ML-r²SCAN gives La<sub>4</sub>N<sub>5</sub> (I4/m) an interband part of Im ε(ω) at a photon energy of 1.5 eV of 3.9.
ML-r2SCAN+U shifted to the HSE06 gap gives Ni<sub>2</sub>BGeO<sub>6</sub> (P1) a direct-transition absorption onset at α = 10 × 10⁴ cm⁻¹ of 2.1 eV.
ML-r2SCAN+rVV10 and r2SCAN predicts that BaZnGeSe<sub>4</sub> (Ama2) has a ν of the strongest IR band of 239 cm-1.
ML-r²SCAN gives Ti3CuSi22Ni34 (P4/mmm) a transverse sound velocity of 3.4 km/s.
ML-r²SCAN predicts that ScF3 (R-3c) (at 300 K) has a phonon frequency below which 90% of the heat is carried of 380 cm-1.
ML-r²SCAN gives MnRh<sub>2</sub>S<sub>4</sub> (Fd-3m) a lattice vibrational free energy at 100 K of 44 meV/atom.
ML-r²SCAN gives CaI2 (Pbcn) a density ρ of 3.9 g/cm³.
ML-r2SCAN+rVV10 predicts that cubic La<sub>2</sub>Hf<sub>2</sub>O<sub>7</sub>(110)/orthorhombic PdS<sub>2</sub>(001) has a dipole potential step across the interface of -0.2 eV.
ML-r²SCAN gives Cu<sub>2</sub>ZnGeTeSe<sub>3</sub> (Cm) (at 300 kelvin) a lattice thermal conductivity along the c axis of 6 W/m·K.
ML-r2SCAN shifted to the HSE06 gap gives Ba<sub>2</sub>CaPb<sub>3</sub>O<sub>9</sub> (P2<sub>1</sub>) a direct-transition absorption onset at α = 10 × 10⁴ cm⁻¹ of 2.5 eV.
ML-r²SCAN gives Sr2Sc2O5 (C2/m) a reflectivity below the band gap of 0.10.
ML-r²SCAN gives PtIrAu (C2/m) a Fermi-level density of states g(E<sub>F</sub>) in the presence of SOC of 0.8 per eV per atom.